Calculated results with some random noise added

When the Be_B-Mg_B complex in hexagonal BN is calculated with approximate HSE06 (remark: Be_B–Mg_B(-1) has rearranged away from the named sites), the energy gain upon Be_B(-1) + Mg_B(0) → Be_B–Mg_B(-1) is 0.75 eV.

We ran approximate HSE06 on Mg atom at an interstitial site with charge +2 in monoclinic ZrO2 and found that its diffusion barrier (in all three dimensions) is 2.37 eV.

When a complex of P substituting for C and Ge occupying one C site at nearest-neighbour separation in diamond (C) is calculated with approximate HSE06, the pair binding energy at total charge 0 is -1.48 eV.

When the nearest-neighbour pair of the V_W defect and the H interstitial in bulk 2H-WSe2 is calculated with approximate HSE06, the energy of the +1/0 transition above the valence band top is 0.45 eV.

When F on O's site next to Li on Zn's site in InGaZnO4 [P2/m] (an ordered alloy) is calculated with approximate HSE06, the transition level below conduction band (+2/+1) is 2.72 eV.

When a H atom at an interstitial site beside a H atom at an interstitial site in cubic Y2O3 [Ia-3] is calculated with approximate HSE06, the Fermi-level-dependent binding energy at mid-gap is -0.46 eV.

When Pt on the Si sublattice and As at a site normally held by Si on neighbouring sites in silicon is calculated with approximate HSE06, the pair binding energy (As_Si(+1) + Pt_Si(-1) → As_Si–Pt_Si(0)) is 1.06 eV.

We ran approximate HSE06 on Sn on Hf's site next to interstitial O in monoclinic HfO2 [P21/c] and found that its (+1/0) level measured from the valence band maximum is 0.99 eV.

When one Cu atom in an interstitial position directly beside substitutional C on the O site in α-quartz SiO2 is calculated with approximate HSE06 (remark: C_O–Cu_i(+3) may not be converged; the host may rearrange around C_O–Cu_i(+3)), the +3/+2 charge-state transition energy above the VBM is 0.02 eV.

We ran approximate HSE06 on a V_Ge vacancy paired with a H_i interstitial in alpha-quartz GeO2 [P3121] (remark: v_Ge–H_i can rearrange into a lower defect; v_Ge can rearrange into a lower defect) and found that its binding energy of the pair in charge state -1 is 3.37 eV.

When the Ag interstitial carrying total charge +1 in BeO [P63mc] (wurtzite) is calculated with approximate r2SCAN (remark: In r2SCAN a form with the displaced host atom further from the guest, or the host further rearranged, lies up to 0.2 eV below the lowest compact form), the activation energy for migration (within the (0 0 1) plane) is 1 eV.

When the As_Si-V_Ge complex in zinc-blende SiGe [F-43m] (an ordered alloy) is calculated with approximate HSE06 (remark: As_Si–v_Ge(-1) can rearrange into a lower defect; As_Si–v_Ge(-2) can rearrange into a lower defect), the ε(-1/-2) above the valence band maximum is 1.14 eV.

We ran approximate HSE06 on a H_i interstitial beside a Si_Ga substitution in zinc-blende GaP and found that its thermodynamic charge transition level (+2/0) from the valence band is 0.55 eV.

When Ge(i) [0] in HfSiO4 [I41/amd] (zircon-type) is calculated with approximate HSE06 (remark: The lowest form's or the saddle's largest moves, in the smaller cell and then in HSE06, add up to over 0.8 Å, so HSE06's value is less sure), the diffusion barrier (along [0 0 1]) is 0.75 eV.

We ran approximate HSE06 on F on O moving with a neighbouring V_O in the +1 charge state in bixbyite Sc2O3 (remark: At the highest saddle the closed shell isn't the lowest electronic state) and found that its long-range migration barrier (in all three dimensions) is 2.73 eV.

When the Zn_Ga substitutional defect and a single Mn atom replacing Ga side by side in wurtzite GaN [P63mc] is calculated with approximate HSE06, the E_C − ε(0/-1) is 1.84 eV.

We ran approximate r2SCAN on Cr on interstitial sites [+3] in MgO [Fm-3m] (rock-salt, unpaired electrons: 3) (remark: 1 of the search's elastic bands or relaxations gave no result, which could hide a lower path; In r2SCAN a form with the displaced host atom further from the guest, or the host further rearranged, lies up to 0.8 eV below the lowest compact form) and found that its activation energy for migration (in all three dimensions) is 1.3 eV.

When beryllium at a gallium site next to lithium substituting for gallium in monoclinic Ga2O3 is calculated with approximate HSE06, the -2/-3 level, VBM-referenced is 2.36 eV.

When a nearest-neighbor pair of a Hf_Si substitution and Al replacing a Si atom in β-Si3N4 is calculated with approximate HSE06 (remark: some electrons of Al_Si–Hf_Si(-2) may be the host's own), the -1/-2 level, VBM-referenced is 5.49 eV.

When Mg on Ti's site next to a vacancy of Sr in tetragonal SrTiO3 is calculated with approximate HSE06 (remark: sensitive to the host's soft mode; the perfect host can distort, which the reference lacks; Mg_Ti–v_Sr(-4) may not be converged), the equilibrium binding energy at mid-gap is 0.21 eV.

We ran approximate HSE06 on an arsenic vacancy beside a vacancy on the aluminum site in zinc-blende AlAs (remark: v_Al can rearrange into a lower defect) and found that its charge-neutral pair binding energy is 3.09 eV.

We ran approximate r2SCAN on interstitial Br atoms [-1] in zinc-blende GaSb (remark: In r2SCAN, at the highest saddle, a mostly filled level lies 0.26 eV above the host's conduction edge, so with that method's gap the defect may not hold this charge there) and found that its hopping barrier for long-range diffusion (in all three dimensions) is 1.48 eV.

When a single O vacancy adjacent to the Si_Al substitutional defect in theta-Al2O3 [C2/m] is calculated with approximate HSE06 (remark: Si_Al–v_O(+3) has rearranged away from the named sites), the transition level above valence band (+3/+1) is 3.04 eV.

When the O interstitial immediately neighbouring Cl occupying one C site in 4H-SiC is calculated with approximate HSE06, the +3/+1 thermodynamic level (from VBM) is 1.09 eV.

When the Sn_In-V_In complex in bixbyite In2O3 [Ia-3] is calculated with approximate HSE06 (remark: the host may rearrange around Sn_In–v_In(+1)), the fixed-charge binding energy for Sn_In(+1) + v_In(0) → Sn_In–v_In(+1) is 0.05 eV.

When a complex of a Cl atom occupying a S site and an O_S substitution in 2H-WS2 [P63/mmc] is calculated with approximate HSE06, the +1/0 level relative to the VBM is 1.53 eV.

When the As_Ge-Ga_Ge complex in germanium is calculated with approximate HSE06, the binding energy when E_F lies at the conduction band's bottom is 0.3 eV.

We ran approximate HSE06 on the nearest-neighbour pair of the V_O defect and the O vacancy in hexagonal La2O3 and found that its -2/-3 level below the conduction band minimum is -0.12 eV.

When Ta on Hf's site next to a vacancy of Zr in HfZrO4 [Pc] (an ordered alloy) is calculated with approximate HSE06 (remark: Ta_Hf–v_Zr(+1) can rearrange into a lower defect; the host may rearrange around Ta_Hf–v_Zr(+1); Ta_Hf–v_Zr can rearrange into a lower defect; v_Zr(0) can rearrange into a lower defect; the host may rearrange around v_Zr(0); v_Zr can rearrange into a lower defect), the binding energy (positive if they attract) (Ta_Hf(+1) + v_Zr(0) → Ta_Hf–v_Zr(+1)) is 0.28 eV.

When N in place of one O atom in rutile SnO2 [P42/mnm] is calculated with approximate HSE06 (remark: N_O(+4) may not be converged; the host may rearrange around N_O(+4)), the energy of the +4/0 transition above the valence band top is 0.78 eV.

When a complex of one Li atom in an interstitial position and one Zn atom in place of a host Ga atom at nearest-neighbour separation in cubic GaAs is calculated with approximate HSE06, the energy gain upon Zn_Ga(-1) + Li_i(+1) → Zn_Ga–Li_i(0) is 0.63 eV.

When a hydrogen interstitial next to an extra, interstitial hydrogen atom in litharge-type SnO is calculated with approximate HSE06, the +2/0 level relative to the VBM is 0.24 eV.